Rough figures, taken from calculations and perturbed at random

[approximate HSE06] β-Ga2O3, nearest-neighbour pair of the H_i defect and the F_O substitutional defect: +2/0 level, VBM-referenced = 4.1 eV
[approximate HSE06] 4H-SiC in P63mc, B_Si-Cl_C pair: thermodynamic charge transition level (0/-1) from the valence band = 2.89 eV
[approximate HSE06] monoclinic HfO2, one Al atom in place of a host Hf atom and substitutional Ta on the Hf site on neighbouring sites (remark: the host may rearrange around Al_Hf–Ta_Hf(+2)): +2/+1 charge-state transition energy above the VBM = 0.16 eV
[approximate HSE06] silicon, nearest-neighbour configuration of Au on the Si sublattice and an interstitial Fe atom (remark: at or just beyond a band edge in HSE06): -1/-2 ionization level above the VBM = 1.19 eV